Estimated by a model fitted to DFT

When the V(O)–N(i) center in monoclinic hafnium oxide is calculated with estimated HSE06, the binding energy E_b for (V(O)–N(i))⁻ formed from V(O)²⁺ + N(i)³⁻ (energy cost of separating the pair) is 3.81 eV.
We ran ML-estimated HSE06 on the B(Ga)–O(i) center in α-gallium nitride and found that its binding energy E_b for (B(Ga)–O(i))⁺ formed from B(Ga)⁰ + O(i)⁺ (energy cost of separating the pair) is 1.16 eV.
When the Ga(C)–V(Si) center in β-silicon carbide is calculated with estimated HSE06, the binding energy E_b for (Ga(C)–V(Si))⁰ formed from Ga(C)⁰ + V(Si)⁰ (energy cost of separating the pair) is 3.41 eV.